Crystal & Space group & System & Functional & Remark & Result \\
\hline
tetragonal CaRb$_{2}$I$_{2}$Br$_{2}$ & I4/mmm, No. 139 & - & ML-HSE & - & predicted energy gap 5.02 eV \\
melt-quenched amorphous Y-Ge-Hf-O (cation ratio Y:Ge:Hf = 60:25:15) & - & - & ML-r2SCAN+rVV10 & a learned potential made the glass & Young's modulus 110 GPa \\
BaAgSi2P3 & P21/m & In on P's site & ML-HSE & further charges may be stable & (0/1-) charge transition level above the VBM 0.65 eV \\
rhombohedral PdMnSr$_{2}$O$_{6}$ & R$\bar{3}$m, No. 166 & - & ML-HSE & - & predicted energy gap 1.71 eV \\
tetragonal HgMgSi$_{2}$As$_{4}$ & I$\bar{4}$, No. 82 & P$_{i}$ & an ML model of the study of a defect (r2SCAN, against HSE06's band edges) & further charges may be stable & mid-gap defect formation energy in the most favourable chemical-potential limit 2.70 eV \\
AuRe on amorphous SiO2 & - & - & ML-r²SCAN & a learned potential made the glass & rigid work of separation 0.08 J/m² \\
tetragonal Ga$_{2}$GeSe & I$\bar{4}$2d, No. 122 & Al$_{Ge}$ & ML-r2SCAN with HSE06 band edges & further charges may be stable & (0/1-) charge transition level above the VBM 0.04 eV \\
Al with Te in solid solution (400 K) & - & - & ML-r²SCAN & - & ΔG$_{seg}$ at grain boundaries -1.10 eV \\
melt-quenched amorphous Al$_{20.7}$Si$_{10.3}$Y$_{5.6}$B$_{3.2}$O$_{51.2}$N$_{9}$ & - & - & ML-r2SCAN with HSE06's shift & a learned potential made the glass; this method failed a lab check & predicted Tauc gap 5.42 eV \\
Cu2ZnIn2S5 & P-43m & Li on Zn's site & ML-r2SCAN+rVV10 with HSE06 band edges & further charges may be stable & (0/1-) charge transition level above the VBM 0.08 eV \\
ZnAgSb & F-43m & - & ML-r²SCAN & - & electrical resistivity at 300 K 28.9 μΩ cm \\
2L-PdTe & - & - & ML-r2SCAN+rVV10 & this method failed a lab check & W$_{sep}$ 0.761 J/m² \\